Crystal  Symmetry  System  Method  Remark  Result
SiGe (Ge fraction 0.375)/AlAsSb (Sb fraction 0.625) heterojunction grown on In0.9375Al0.0625P(001)  -  -  ML-HSE06 + SOC  this method failed a lab check  VBO (Si0.625Ge0.375 − AlAs0.375Sb0.625) 0.15 eV
BaCa2Ag3  P4/mmm  -  ML-r2SCAN  -  ΔHf -0.24 eV/atom
Y3NS3  Pnma  T/K = 300  ML-r2SCAN  -  isotope-pure lattice thermal conductivity (LTC) 3.20 W/m·K
NaGdRu3V2As  P4/nmm  -  ML-r2SCAN  -  estimated band gap 0.00 eV
C12H20Br10O6Zn  P-1  -  ML-r2SCAN+rVV10  -  hole mass 7.3 m_0
Ga4SnO8  C2/m  copper interstitial defect (Cu_i)  an ML model of the study of a defect (r2SCAN, against HSE06's band edges)  further charges may be stable  formation energy of the defect with the Fermi level at mid-gap, under growth conditions that favour it 0.19 eV
Ti(10-11)/ML GeSe  -  -  ML-r2SCAN+rVV10 with HSE06 band edges  this method failed a lab check  electron injection barrier 0.98 eV
SrGeS3  P-1  neutral sulfur vacancy (V_S), S-rich chemical potentials  ML-r2SCAN  -  formation energy E_f 1.19 eV
Zn5RhAu4  Fd-3m  -  ML-r2SCAN  -  shear elastic modulus 27.3 GPa
YZn/ZnSe(110) contact  -  -  ML-r2SCAN with HSE06 band edges  this method failed a lab check  electron injection barrier 0.36 eV
Sc2O3-doped GeO2 glass (3.1 mol% Sc2O3)  -  -  ML-HSE06  a learned potential made the glass  estimated electronic band gap taking tail states into account 4.80 eV
Mn3Fe2Co4Si2B2Au  P4/mmm  (312) facet  ML-r2SCAN  -  surface energy per unit area 2.07 J m⁻²